Task: estimate the ML-r²SCAN result for tetragonal AuFe4Ga5 (103) in P4/mmm.
Answer: N adsorption energy (r2SCAN) -0.24 eV

Task: estimate the ML-RPBE result for monoclinic Rh4IrCu (11-2) in C2/m.
Answer: Ead of C using RPBE 1.46 eV